Surrogate-model predictions

WC (10-10) (P-6m2) deposited on CuBr (110) (F-43m) by surrogate r2SCAN+rVV10 (remark: this method failed a lab check: work of separation) → interface separation energy 1.25 J/m2